All values below are estimates from a machine-learned model of what the named method would give, not calculations or measurements. Some random noise has been added.

For Bi on Ga's site next to N on O's site in β-Ga2O3 (C2/m), the binding energy of the complex for neutral defects (positive means attraction) expected from estimated DFT-HSE06 is about 3.0 eV.
Here the relaxed work of separation (cost per unit area of detaching the film, with the impurity on the more favourable face) for a layer of Sb(0001) on a substrate of TaSi2(10-11) (C40 type) with a sheet density of 1.2e15 H atoms per cm² sandwiched between them (remark: not checked against measurements) is given by estimated DFT-r2SCAN as 0.1 J m-2.
The table lists the estimated DFT-r2SCAN interfacial dopant segregation energy for Ta on Ge(111) with Zn on the Ge sublattice at the interface (remark: an idealized interface) as -0.2 eV.
Note that the estimated DFT-HSE06 binding energy (positive if they attract) (between neutral defects) for a beryllium–zirconium defect pair (Be_{Ce}–Zr_{i}) in ceria (CeO2) is about 6.97 eV.
For Hf(0001) in contact with CoSi(001) (FeSi type) across an interface containing C at a dose of 1.1e15 cm^-2 (remark: not checked against measurements), the relaxed separation energy per unit area expected from estimated DFT-r2SCAN is about 1.5 J m-2.
Evaluating the relaxed separation energy per unit area for a film of Sn(100) on HfN(001) (rock salt type) with Cr impurities at 7.1e14 cm⁻² at the interface (remark: this method has passed no lab check, and failed one on pairs that react) with estimated r2SCAN+rVV10 gives 3.5 J m-2.
With exchange and correlation described by estimated DFT-r2SCAN, the interfacial dopant segregation energy for the Be-on-Si substitution at the interface of Si(100) with an overlayer of Sc0.8Y0.2O1.5 (remark: an idealized interface; a learned potential made the glass) is -1.3 eV.
We consider the TiSi2/Ge(100) heterointerface hosting the Al_Ge substitutional defect (remark: an idealized interface), for which the estimated DFT-r2SCAN dopant segregation energy is -0.6 eV.
Using estimated DFT-r2SCAN, we find that the solute segregation energy (energy with the dopant at its preferred interface site less that with it in the semiconductor) for Bi on a host lattice site at the Ge(100) face beneath a layer of CaAg (remark: an idealized interface) is -1.5 eV.
We consider Bi<sub>Si</sub>-H<sub>Ge</sub> in zinc-blende Si<sub>0.5</sub>Ge<sub>0.5</sub> (an ordered alloy), for which the estimated DFT-HSE06 complex binding energy (> 0 is attractive) for neutral pair from neutral constituents is 2.3 eV.
Applied to the Si$_{\mathrm{Zn}}$–Cr$_{\mathrm{i}}$ pair in cubic zinc sulfide, estimated DFT-HSE06 gives the binding energy (positive if they attract) (between neutral defects) as 2.0 eV.
The entry for a defect pair of an O interstitial and substitutional Si on the O site in rutile germanium dioxide records the estimated DFT-HSE06 E_b for neutral pair from neutral constituents (isolated defects minus complex) as 5.44 eV.
The estimated DFT-HSE06 value of the complex binding energy (neutral pair from neutral constituents, positive if bound) for Bi on Zr's site next to interstitial Ti in monoclinic ZrO2 (P21/c) is about 2.1 eV.
Note on Al-terminated AlB2(0001) (aluminium diboride type) coated with In(101), with 0.43 ML of N at the boundary (remark: not checked against measurements): separation energy per unit area (after relaxation, impurity kept on the side that minimizes the energy) with estimated DFT-r2SCAN is 0.74 J m-2.
Entry for a vacancy with one Se and two S on neighbouring lattice sites in Si: estimated DFT-HSE06 vacancy-dopant cluster binding energy (amount by which the neutral cluster lies below all its isolated neutral parts) = 7.6 eV.
